These calculated values have been blurred a little, so none is exact

diamond (C), N_C-S_C pair by approximate HSE06 → binding energy in the neutral charge state 2.11 eV
diamond cubic Si (Fd-3m), B occupying one Si site and the Te_Si substitutional defect on neighbouring sites by approximate HSE06 → equilibrium binding energy at the conduction band's bottom 0.24 eV
wurtzite AlN (P63mc), Ca on the Al site next to Zn at an Al site by approximate HSE06 → complex binding energy, Ca_Al(-1) + Zn_Al(-1) → Ca_Al–Zn_Al(-2) -0.39 eV
hafnon, HfSiO4, Si_Hf-V_Hf pair by approximate HSE06 → binding energy (positive if they attract) (between neutral defects) 2.13 eV
InGaZnO4 (P2/m), 1NN complex of a single H interstitial with interstitial F, an ordered alloy by approximate HSE06 (remark: F_i can rearrange into a lower defect) → complex binding energy, F_i(-1) + H_i(+1) → F_i–H_i(0) 0.95 eV
β-Si3N4 (P63/m), nearest-neighbour configuration of a single P atom replacing Si and a single P atom replacing Si by approximate HSE06 → E_B (neutral) 3.31 eV
zinc-blende GaAs, C on the As sublattice in the first coordination shell of one In atom in place of a host Ga atom by approximate HSE06 → binding energy for all-neutral constituents 0.09 eV
monoclinic HfO2, one Sr atom in place of a host Hf atom next to a single H interstitial by approximate HSE06 → binding energy for E_F pinned at the conduction band's bottom 0.2 eV
m-ZrO2, F interstitial paired with a F_i interstitial by approximate HSE06 (remark: the host may rearrange around F_i–F_i(0); the host may rearrange around F_i(0); F_i can rearrange into a lower defect) → defect-pair binding energy for F_i(0) + F_i(0) → F_i–F_i(0) 1.75 eV
beta-Ga2O3 (C2/m), Fe_Ga-S_O complex by approximate HSE06 → binding energy for all-neutral constituents -0.25 eV
germanium, Al-on-Ge substitution paired with substitutional In on the Ge site at nearest-neighbour distance by approximate HSE06 → energy gain upon Al_Ge(-1) + In_Ge(-1) + 2 h⁺ → Al_Ge–In_Ge(0) -0.26 eV
rock-salt MgO, N_O-N_O pair by approximate HSE06 → binding energy of the -1 complex 0.21 eV
α-quartz SiO2, Mg_Si-N_O complex by approximate HSE06 (remark: Mg_Si–N_O can rearrange into a lower defect) → binding energy of the -1 complex 1.37 eV
bixbyite In2O3 (Ia-3), complex of a C_O substitution and a F_i interstitial by approximate HSE06 (remark: C_O–F_i(+2) can rearrange into a lower defect; the host may rearrange around C_O(+4); F_i can rearrange into a lower defect) → fixed-charge binding energy for C_O(+4) + F_i(-1) + e⁻ → C_O–F_i(+2) 1.84 eV
zinc-blende InP, carbon at a phosphorus site paired with zinc at an indium site by approximate HSE06 → neutral binding energy -0.2 eV
rhombohedral perovskite LaAlO3, silicon atom occupying an aluminum site paired with a V_O vacancy by approximate HSE06 → binding energy evaluated at mid-gap 0.03 eV
wurtzite GaN, complex of a vacant N site and As substituting for N at nearest-neighbour separation by approximate HSE06 → defect-pair binding energy for As_N(0) + v_N(+1) → As_N–v_N(+1) 0.01 eV
tetragonal SrTiO3, single Mg atom replacing Ti paired with F substituting for O at nearest-neighbour distance by approximate HSE06 (remark: sensitive to the host's soft mode; the perfect host can distort, which the reference lacks; the host may rearrange around F_O–Mg_Ti(+1); the host may rearrange around Mg_Ti(0)) → binding energy associated with F_O(+1) + Mg_Ti(0) → F_O–Mg_Ti(+1) -0.06 eV
bixbyite Y2O3, Ca_Y-F_O pair by approximate HSE06 → binding energy for E_F pinned at mid-gap 1.12 eV
quartz-type GeO2, complex of a Si_Ge substitution and Y in place of one Ge atom by approximate HSE06 (remark: Si_Ge–Y_Ge can rearrange into a lower defect; Y_Ge can rearrange into a lower defect) → fixed-charge binding energy (q = -1) 0.03 eV
alpha-Al2O3, substitutional Zr on the Al site adjacent to one C atom in place of a host Al atom by approximate HSE06 (remark: C_Al–Zr_Al(-3) has rearranged away from the named sites; the host may rearrange around C_Al–Zr_Al(-3); the host may rearrange around C_Al(-3)) → binding energy (positive if they attract) (C_Al(-3) + Zr_Al(0) → C_Al–Zr_Al(-3)) 2.99 eV
bulk 2H-MoS2, V_S-H_i pair by approximate HSE06 → binding energy with the Fermi level at the conduction band's bottom 2.18 eV
HfZrO4 (Pc), nearest-neighbor pair of a hydrogen atom at an interstitial site and a missing zirconium atom, an ordered alloy by approximate HSE06 (remark: the host may rearrange around v_Zr–H_i(0); v_Zr(0) can rearrange into a lower defect; the host may rearrange around v_Zr(0); v_Zr can rearrange into a lower defect) → binding energy (positive if they attract) (between neutral defects) 5.39 eV
4H-SiC, 1NN complex of interstitial C with a single P atom replacing C by approximate HSE06 → stabilization energy of the pair in P_C(+1) + C_i(-2) → P_C–C_i(-1) 0.64 eV